Machine-learning estimates, not calculations

ML-DFT-r2SCAN predicts that vacancy-mediated Hf diffusion on the Ge sublattice in Ge (2- charge state) has a migration barrier of 1.57 eV.
surrogate DFT-r2SCAN gives vacancy-mediated Mg diffusion on the Ti sublattice in C54 TiSi<sub>2</sub> a migration barrier of 3.87 eV.
estimated DFT-r2SCAN gives interstitial B (B<sub>i</sub>) diffusion in α-quartz GeO<sub>2</sub> (3+ charge state) a migration barrier of 0.91 eV.
ML-predicted DFT-r2SCAN gives Ti migration by the interstitial mechanism in Si in Fd-3m (diamond-cubic, charge +2) a migration barrier of 1.55 eV.
estimated DFT-r2SCAN gives interstitial Ga (Ga<sub>i</sub>) diffusion in bulk 2H-MoS<sub>2</sub> (1- charge state) a migration barrier of 1.21 eV.
ML-DFT-r2SCAN predicts that vacancy-mediated Si diffusion on the O sublattice in bixbyite Y<sub>2</sub>O<sub>3</sub> (neutral charge state) has a migration barrier of 2.44 eV.
ML-estimated DFT-r2SCAN predicts that interstitial Co (Co<sub>i</sub>) diffusion in zincblende BN (neutral charge state) has a migration barrier of 0.88 eV.
ML-estimated DFT-r2SCAN gives vacancy-mediated Mn diffusion on the Ti sublattice in hcp Ti a migration barrier of 0.7 eV.
ML-DFT-r2SCAN gives As migration by the vacancy mechanism in ZnO in P63mc (wurtzite, on O's site, paired with a vacancy of O, charge +1) a migration barrier of 1.9 eV.
surrogate DFT-r2SCAN predicts that interstitial Hf (Hf<sub>i</sub>) diffusion in cuprite Cu<sub>2</sub>O (4+ charge state) has a migration barrier of 1.14 eV.
estimated DFT-HSE06 gives Zr migration by the interstitial mechanism in Si3N4 in P63/m (β-phase, charge +4) a migration barrier of 0.79 eV.
ML-estimated DFT-HSE06 predicts that vacancy-mediated Ca diffusion on the Cd sublattice in CdTe (2- charge state) has a migration barrier of 1.27 eV.